Compound & Space group & Case & Method & Remark & Result \\
\hline
Pd4B2P & Pnma & (100) surface & an ML model of the study of adsorption in HSE06 (starting from r2SCAN's structures) & - & DFT-HSE06 adsorption energy of atomic hydrogen -0.4 eV \\
a-TeO$_{2}$-SiO$_{2}$ (molar ratio 84:16) & - & - & ML-r2SCAN with HSE06's shift & a learned potential made the glass; this method failed a lab check & estimated optical gap E$_{opt}$ from Tauc extrapolation 3.6 eV \\
a-Se$_{62}$Sb$_{22}$Si$_{8}$Ge$_{8}$ & - & - & ML-HSE & a learned potential made the glass & estimated bandgap energy with band tails omitted 2.2 eV \\
double-layer PbAs$_{2}$Se$_{4}$ & - & - & ML-r2SCAN+rVV10 & this method failed a lab check & work of separation W$_{sep}$ 0.32 J/m2 \\
β-(Al$_{0.75}$In$_{0.25}$)$_{2}$O$_{3}$/β-(Al$_{0.625}$Ga$_{0.375}$)$_{2}$O$_{3}$ heterojunction grown on β-Ga$_{2}$O$_{3}$(010) & - & - & an ML model of a dielectric-dependent hybrid + SOC & this method failed a lab check & valence-band edge of the first layer above that of the second layer -0.2 eV \\
Al$_{0.8}$Ca$_{0.2}$O$_{1.02}$N$_{0.25}$/InP gate stack & - & - & ML-r2SCAN with hybrid band edges & a learned potential made the glass; this method failed a lab check & conduction-band edge of the insulator above that of the semiconductor 2.5 eV \\
Cu(111) on a MnP-structured PdSi(111) substrate & - & - & ML-r2SCAN+rVV10 & this method failed a lab check & W$_{sep}$ 2.9 J/m2 \\
MoPt$_{2}$Si$_{3}$/AlGaN$_{2}$(000$\bar{1}$) Schottky contact & - & - & ML-r2SCAN with HSE06 band edges & this method failed a lab check & E$_{c}$ − E$_{F}$ at the interface 1.6 eV \\
YBO$_{4}$ & C2/c & $\mathrm{V_{B}}^{0}$, B-rich conditions & ML-r²SCAN & - & formation energy 9.5 eV \\
Cs2SnBr5F & I4mm & (001) surface, from the bulk band edges & ML-HSE & - & ionisation energy 6.8 eV \\
CdZnSbP & P2$_{1}$/c & (11$\bar{1}$)-oriented surface & ML-r²SCAN & - & ionisation energy 4.6 eV \\
a-Ge$_{39}$S$_{31}$Ga$_{30}$ & - & - & ML-r2SCAN+rVV10 & a learned potential made the glass & mass density 4.4 g/cc \\